Machine-learning estimates, not calculations

ML-predicted r²SCAN+rVV10 run on fcc Pt (100) on top of pyrochlore Gd2Ti2O7 (100) (remark: this method failed a lab check: work of separation) finished: work of separation per unit area = 1.27 J m-2
ML-predicted r²SCAN+rVV10 run on cubic TaN (100) on top of antifluorite Ir2P (100) finished: work of separation per unit area = 4.66 J m-2
ML-predicted r²SCAN+rVV10 run on Fd-3m ZnGa2O4(110) on Pm-3m Ca3BiN(100) finished: work of separation per unit area = 1.91 J m-2
ML-predicted r²SCAN+rVV10 run on P-4m2 Ga2AsP(100) [zincblende (110)] on P4/nmm BaHfN2(001) finished: work of separation per unit area = 0.62 J m-2
ML-predicted r²SCAN+rVV10 run on Pnma MoGe2(100) on P63/mmc Tc(10-10) finished: work of separation per unit area = 3.86 J m-2
ML-predicted r²SCAN+rVV10 run on P42/mnm SnO2(110) on Pm-3m CsBr(110) finished: work of separation per unit area = 0.64 J m-2
ML-predicted r²SCAN+rVV10 run on P63/mmc TiSe(10-10) on P63mc ZnO(10-10) (remark: this method failed a lab check: work of separation) finished: work of separation per unit area = 1.07 J m-2
ML-predicted r²SCAN+rVV10 run on cubic V3Ge (100) on top of rock-salt TbTe (100) finished: work of separation per unit area = 1.72 J m-2